Machine-learning estimates for materials that may not exist (not first-principles results).

* AgCr₃Se₆ (No. 162), (0001) facet: ML-DFT (r2SCAN) surface energy γ 0.28 J/m^2